Machine-learning estimates, not calculations

Calculations on Lu_{In}-Ba_{In} in zinc-blende indium monophosphide with ML-estimated HSE06 yield a binding energy of the complex ((Ba_{In}-Lu_{In})⁻ from Ba_{In}⁻ + Lu_{In}⁰, energy cost of separating the pair) of 0.02 eV.

With estimated HSE06, we obtain for Sc migration by the interstitial mechanism in Y3Al5O12 (Ia-3d) (garnet, charge +3) a migration barrier of 1.13 eV.

With ML-HSE06, we obtain for Au on Si's site next to interstitial Cl in diamond cubic Si (Fd-3m) (remark: shallow levels aren't counted) a transition level ε(2+/+) measured from the VBM of 0.01 eV.

With ML-HSE06, we obtain for Sc on B's site next to interstitial H in h-BN (P63/mmc) a binding energy of the complex ((Sc_{B}-H_{i})⁺ from Sc_{B}⁰ + H_{i}⁺, energy cost of separating the pair) of 1.66 eV.

With surrogate HSE06, we obtain for C_{Si}-C_{Si} in β-trisilicon tetranitride a binding energy of the complex (neutral pair from neutral constituents, energy cost of separating the pair) of 0.48 eV.

With ML-HSE06, we obtain for O-vacancy-assisted migration of O-site Br in BeO (beryllium monoxide) (P6_3mc, no. 186) (wurtzite, q = +3) a migration barrier of 3.41 eV.

Calculations on migration of the Sn interstitial in CaF2 (calcium difluoride) (Fm-3m, no. 225) (fluorite-type, q = +4) with ML-predicted r2SCAN yield a migration barrier of 2.83 eV.

With ML-predicted r2SCAN, we obtain for migration of the Ni interstitial in BAs (boron monoarsenide) (F-43m, no. 216) (zinc-blende, q = +1) a migration barrier of 1.14 eV.

Calculations on Se_{O}-Ga_{O} in zincite (zinc monoxide) with ML-HSE06 yield a binding energy of the complex (neutral pair from neutral constituents, energy cost of separating the pair) of 0.62 eV.

Calculations on Zn_{Ge}-S_{O} in quartz-type germanium(IV) oxide with surrogate HSE06 yield a binding energy of the complex ((S_{O}-Zn_{Ge})⁻ from S_{O}⁰ + Zn_{Ge}⁻, energy cost of separating the pair) of 1.94 eV.

Calculations on N_{As}-Ca_{Al} in zinc-blende aluminium arsenide with estimated HSE06 yield a binding energy of the complex ((Ca_{Al}-N_{As})⁰ from Ca_{Al}⁰ + N_{As}⁰, energy cost of separating the pair) of 0.87 eV.

Calculations on Zn_{In}-B_{In} in cubic diindium trioxide with estimated HSE06 yield a binding energy of the complex ((B_{In}-Zn_{In})⁰ from B_{In}⁰ + Zn_{In}⁰, energy cost of separating the pair) of 0.54 eV.

With ML-predicted HSE06, we obtain for Zn-vacancy-assisted migration of Zn-site Zr in ZnS (zinc monosulfide) (F-43m, no. 216) (zinc-blende, q = 0) a migration barrier of 1.59 eV.

Calculations on Zn_{Hf}-W_{Hf} in HfZrO4 (hafnium zirconate) (Pc, no. 7) (an ordered alloy) with estimated HSE06 (remark: shallow levels aren't counted) yield a transition level ε(5-/6-) measured from the VBM of 5.56 eV.

With estimated r2SCAN, we obtain for C-vacancy-assisted migration of C-site Si in C (carbon) (Fd-3m, no. 227) (diamond-cubic, q = 0) a migration barrier of 8.14 eV.

Calculations on P_{Si}-Fe_{Hf} in HfSiO4 (hafnium(IV) silicate) (I4_1/amd, no. 141) with ML-estimated HSE06 yield a binding energy of the complex (neutral pair from neutral constituents, energy cost of separating the pair) of 5.66 eV.

With ML-predicted HSE06, we obtain for Zr_{Al}-Sc_{Al} in α-aluminum(III) oxide (R-3c, no. 167) a binding energy of the complex ((Sc_{Al}-Zr_{Al})⁻ from Sc_{Al}⁰ + Zr_{Al}⁻, energy cost of separating the pair) of 1.01 eV.

Calculations on V_{As}-As_{Ga} in zinc-blende gallium monoarsenide with ML-predicted HSE06 yield a binding energy of the complex (neutral pair from neutral constituents, energy cost of separating the pair) of 1.72 eV.

With ML-estimated HSE06, we obtain for Ni_{i}-Sr_{Mg} in MgO (magnesium monoxide) (Fm-3m, no. 225) (remark: shallow levels aren't counted) a transition level ε(2+/+) measured from the VBM of 2.27 eV.

With ML-predicted HSE06, we obtain for Br on O's site next to Mn on Hf's site in monoclinic HfO2 (P21/c) (remark: shallow levels aren't counted) a transition level ε(4+/3+) measured down from the CBM of 5.3 eV.

With surrogate r2SCAN, we obtain for Si migration by the interstitial mechanism in GaSb (F-43m) (zinc-blende, charge +2) a migration barrier of 0.95 eV.

With surrogate HSE06, we obtain for Re_{Ti}-Be_{Sr} in antiferrodistortive strontium titanium trioxide (remark: shallow levels aren't counted) a transition level ε(2+/+) measured from the VBM of 2.6 eV.

With ML-predicted HSE06, we obtain for F_{i}-As_{Ge} in zinc-blende SiGe (an ordered alloy) a binding energy of the complex ((As_{Ge}-F_{i})⁰ from As_{Ge}⁺ + F_{i}⁻, energy cost of separating the pair) of 0.47 eV.

With surrogate HSE06, we obtain for migration of the I interstitial in SnO2 (tin(IV) oxide) (P4_2/mnm, no. 136) (rutile, q = +1) a migration barrier of 0.74 eV.

Calculations on interstitial C next to interstitial Mn in 4H-SiC (P63mc) with ML-estimated HSE06 yield a binding energy of the complex ((C_{i}-Mn_{i})⁰ from C_{i}⁰ + Mn_{i}⁰, energy cost of separating the pair) of 2.73 eV.

Calculations on As_{O}-Al_{Si} in low quartz (silicon(IV) oxide) with ML-HSE06 (remark: shallow levels aren't counted) yield a transition level ε(-/2-) measured from the VBM of 5.43 eV.

With surrogate HSE06, we obtain for V_{Ga}-S_{N} in wurtzite gallium mononitride (remark: shallow levels aren't counted) a transition level ε(0/-) measured from the VBM of 1.5 eV.

With ML-HSE06, we obtain for O_{i}-Ni_{i} in A-lanthanum sesquioxide (remark: shallow levels aren't counted) a transition level ε(2-/4-) measured from the VBM of 5.24 eV.

With surrogate r2SCAN, we obtain for C-vacancy-assisted migration of C-site K in TaC (tantalum(IV) carbide) (Fm-3m, no. 225) (rock-salt) a migration barrier of 3.73 eV.

Calculations on H_{i}-Cl_{O} in anatase titanium(IV) oxide with surrogate HSE06 yield a binding energy of the complex (Fermi level at the conduction band minimum, energy cost of separating the pair) of -0.04 eV.

With surrogate HSE06, we obtain for Ti_{Y}-Na_{Y} in cubic yttrium sesquioxide (remark: shallow levels aren't counted) a transition level ε(0/-) measured from the VBM of 0.96 eV.

With ML-HSE06, we obtain for F_{i}-Cu_{i} in alpha-germanium a binding energy of the complex ((Cu_{i}-F_{i})⁰ from Cu_{i}⁺ + F_{i}⁻, energy cost of separating the pair) of 0.46 eV.